Surrogate-model predictions

Crystal & Theory & Remark & Work of separation [J/m²] \\
\hline
Li2PdO2(001)/Th3N4(0001) & ML-estimated r2SCAN+rVV10 & - & 1.3 \\
Ni3Sn4(001)/Ta2B(001) & ML-estimated r2SCAN+rVV10 & - & 3.8 \\
BaSe(100)/Y6WO12(11-20) & ML-estimated r2SCAN+rVV10 & - & 0.9 \\
Nb3Se4(10-10)/SrY2O4(001) & ML-estimated r2SCAN+rVV10 & this method failed a lab check: work of separation & 1.6 \\
Si(100)/MgSc2S4(100) & ML-estimated r2SCAN+rVV10 & - & 1.4 \\
MnBi(10-10)/Cu2GeS3(010) & ML-estimated r2SCAN+rVV10 & this method failed a lab check: work of separation & 0.9 \\
Ba2PdF6(100)/PtAs2(100) & ML-estimated r2SCAN+rVV10 & - & 0.8 \\
Cmcm ZrSi2(021) on I4/mcm TlInTe2(100) & ML-estimated r2SCAN+rVV10 & this method failed a lab check: work of separation & 0.7 \\